| Formula | Symmetry | Functional | Bulk elastic modulus [GPa] |
|---|---|---|---|
| SmIr3B | Cm, No. 8 | ML-r2SCAN | 226 |
| TlVMoO6 | P-1, No. 2 | ML-r2SCAN | 37.8 |
| RaNiAs3 | Cmcm, No. 63 | ML-r2SCAN | 64 |
| Tl2Au2Ge2Se6 | P31c | ML-r2SCAN+rVV10 | 24.1 |